Estimated by a model fitted to DFT

1. cubic HoTl (111) on top of orthorhombic IrGe (011): ML-predicted r²SCAN+rVV10 work of interfacial separation 2.92 J/m²
2. rhombohedral RbSmO$_2$ (0001) on top of hexagonal SrIn$_2$P$_2$ (0001): ML-predicted r²SCAN+rVV10 work of interfacial separation 0.46 J/m²
3. W5Si3-type W$_5$Si$_3$ (101) with a Bi (0001) overlayer: ML-predicted r²SCAN+rVV10 (remark: this method has passed no lab check, and failed one on pairs that react) work of separation (WoS) 1.47 J/m²
4. trigonal TiTe$_2$ (0001) on top of tetragonal Dy$_2$O$_2$Te (101): ML-predicted r²SCAN+rVV10 (remark: this method failed a lab check: work of separation) work of interfacial separation 0.4 J/m²
5. hexagonal Sc$_5$Ge$_3$ (0001) on top of hexagonal AcCl$_3$ (10-10): ML-predicted r²SCAN+rVV10 (remark: this method failed a lab check: work of separation) work of interfacial separation 0.83 J/m²
6. cubic Mo$_3$Ga (110) on top of cubic TaIr$_3$ (100): ML-predicted r²SCAN+rVV10 work of interfacial separation 5.59 J/m²
7. trigonal Ag$_2$F (01-11) on top of half-Heusler HoNiSb (110): ML-predicted r²SCAN+rVV10 (remark: this method failed a lab check: work of separation) work of interfacial separation 2.14 J/m²
8. orthorhombic SrNbO$_3$ (010) on top of cubic Ca (110): ML-predicted r²SCAN+rVV10 work of interfacial separation 1.79 J/m²